Estimated by a model fitted to DFT

crystal & symmetry & case & functional & remark & result \\
\hline
m-ZrO2 & - & nearest-neighbor pair of a magnesium atom occupying a zirconium site and indium replacing a zirconium atom & ML-estimated HSE06 & shallow levels aren't counted & ε(0/-1) above the valence band maximum 1.01 eV \\
monoclinic HfO2 & P21/c & first-neighbour pair formed by an interstitial Cu atom and F occupying one O site & ML-predicted HSE06 & shallow levels aren't counted & (0/-2) level measured from the valence band maximum 5.37 eV \\
4H-SiC & - & complex of Pd in place of one Si atom and a Na_i interstitial & estimated HSE06 & - & fixed-charge binding energy for Pd_Si(0) + Na_i(+1) → Pd_Si–Na_i(+1) 0.33 eV \\